Estimates for ideal, clean interfaces

TaNi2(112) (I4/mmm) deposited on barium tungstate (001) (I41/a)
functional: surrogate r²SCAN+rVV10
remark: this method failed a lab check: work of separation
work of separation W_sep: 1.22 J m⁻²

magnesium(0001)/C-terminated ditungsten carbide (110)
functional: surrogate r²SCAN+rVV10
remark: this method has passed no lab check, and failed one on pairs that react
work of separation W_sep: 2.38 J m⁻²

zirconium tritelluride (001) (P21/m) deposited on strontium nitride bromide (10-14) (R-3m)
functional: surrogate r²SCAN+rVV10
remark: this method failed a lab check: work of separation
work of separation W_sep: 0.58 J m⁻²

HoMg(110) (Pm-3m) deposited on NdGa2(0001) (P6/mmm)
functional: surrogate r²SCAN+rVV10
work of separation W_sep: 2.36 J m⁻²

niobium carbide (100) (Fm-3m) deposited on YbIn(111) (Pm-3m)
functional: surrogate r²SCAN+rVV10
work of separation W_sep: 1.77 J m⁻²

Cmcm ZrSi(001) on Fd-3m MgCu2(100)
functional: surrogate r²SCAN+rVV10
work of separation W_sep: 2.59 J m⁻²

P212121 BaGeO3(001) on Fm-3m MgO(100)
functional: surrogate r²SCAN+rVV10
work of separation W_sep: 0.74 J m⁻²

MnIr(112) (P4/mmm) deposited on Ir3Si(110) (I4/mcm)
functional: surrogate r²SCAN+rVV10
work of separation W_sep: 4.96 J m⁻²

niobium(110)/lead tungstate (101)
functional: surrogate r²SCAN+rVV10
remark: this method failed a lab check: a work of adhesion's change between two substrates
work of separation W_sep: 1.14 J m⁻²

platinum(100) (Fm-3m) deposited on tantalum hemicarbide (01-11) (P-3m1)
functional: surrogate r²SCAN+rVV10
work of separation W_sep: 5.18 J m⁻²

cobalt aluminide (110) (Pm-3m) deposited on gadolinium vanadate (100) (I41/amd)
functional: surrogate r²SCAN+rVV10
remark: this method failed a lab check: work of separation
work of separation W_sep: 1.07 J m⁻²

I4/mmm Sr3Ti2O7(001) on P-3m1 SrZn2P2(10-11)
functional: surrogate r²SCAN+rVV10
work of separation W_sep: 1.04 J m⁻²

Fm-3m CoSi2(110) on Fd-3m Si(110)
functional: surrogate r²SCAN+rVV10
remark: this method failed a lab check: work of separation
work of separation W_sep: 3.15 J m⁻²

thorium oxytelluride (001) (P4/nmm) deposited on boron phosphide (100) (F-43m)
functional: surrogate r²SCAN+rVV10
work of separation W_sep: 0.4 J m⁻²

I41/amd Zr9S2(001) on P4/nmm Ba2OTe(001)
functional: surrogate r²SCAN+rVV10
remark: this method failed a lab check: work of separation
work of separation W_sep: 1 J m⁻²

NbIr(110) (P4/mmm) deposited on Ba3Nb2O8(01-12) (R-3m)
functional: surrogate r²SCAN+rVV10
remark: this method failed a lab check: work of separation
work of separation W_sep: 1.55 J m⁻²